Estimates for ideal, clean interfaces

According to surrogate r2SCAN+rVV10, Pmmn Cu3Al(100) on Pm-3m HoTl(110) has a work per unit area to separate the interface into two free surfaces of 2.41 J m⁻².